These calculated values have been blurred a little, so none is exact.

Method: approximate DFT-HSE06; property: VBM of InAs relative to GaSb; structure: the interface between InAs and the GaSb(001) substrate; value: -0.37 eV.
Modelling the interface between Al0.25Ga0.75N and the GaN(0001) substrate with approximate DFT-r2SCAN, one finds that the VBM of Al0.25Ga0.75N relative to GaN is about -0.2 eV.
Evaluating the VBM of In0.5Ga0.5P relative to GaAs for the interface between In0.5Ga0.5P and the GaAs(001) substrate with approximate DFT-r2SCAN gives about -0.4 eV.
For a system consisting of the interface of Ge on Si0.25Ge0.75(001) (remark: the alloy is an ordered stand-in), the approximate DFT-HSE06 VBM of Ge relative to Si0.25Ge0.75 is 0.30 eV.
